# Approximate values from a learned model

With ML-r2SCAN with HSE06's shift, we obtain for glassy La₃₇.₂Ge₂.₄O₆₀.₅ (remark: a learned potential made the glass; this method failed a lab check) a predicted E_Tauc of 4.88 eV.
Calculations on glassy Si–B–Hf–O–N (28.2 at.% Si, 5.5 at.% B, 2.9 at.% Hf, 48.8 at.% O and 14.6 at.% N) with ML-r2SCAN with HSE06's shift (remark: a learned potential made the glass; this method failed a lab check) yield a predicted E_Tauc of 5.10 eV.
With ML-r2SCAN with HSE06's shift, we obtain for glassy Hf₂₅.₈Ti₄.₇Sc₃.₄O₆₆.₁ (remark: a learned potential made the glass; this method failed a lab check) a predicted E_Tauc of 4.38 eV.
Calculations on glassy Te₂₀.₂Zr₈.₉Mg₆.₄O₆₄.₅ with ML-r2SCAN with HSE06's shift (remark: a learned potential made the glass; this method failed a lab check) yield a predicted E_Tauc of 3.83 eV.
With ML-r2SCAN with HSE06's shift, we obtain for glassy Ta₁₇.₄Te₉.₃In₄.₄O₆₈.₈ (remark: a learned potential made the glass; this method failed a lab check) a predicted E_Tauc of 4.18 eV.
With ML-r2SCAN with HSE06's shift, we obtain for glassy Si–B–La–Al–O–N (16.2 at.% Si, 13.7 at.% B, 7.5 at.% La, 4.2 at.% Al, 33.8 at.% O and 24.5 at.% N) (remark: a learned potential made the glass; this method failed a lab check) a predicted E_Tauc of 4.77 eV.
Calculations on glassy Sn₁₅Ge₉.₆W₅.₁Al₂.₂O₆₈ with ML-r2SCAN with HSE06's shift (remark: a learned potential made the glass; this method failed a lab check) yield a predicted E_Tauc of 3.61 eV.
With ML-r2SCAN with HSE06's shift, we obtain for glassy B₃₃.₆Al₆.₄O₆₀ (remark: a learned potential made the glass; this method failed a lab check) a predicted E_Tauc of 7.61 eV.